{"compound": "TaNiSi(001) surface", "space_group": "P21/m, #11", "method": "ML-r2SCAN", "WF [eV]": 4.56}